Approximate values from a learned model.

Compound & Space group & Case & Method & Energy to exchange two nearby atoms [eV] \\
\hline
Na6InF12 & R-3 & F–Na antisite pair, charge: 0 & ML-DFT (r2SCAN) & 1.95 \\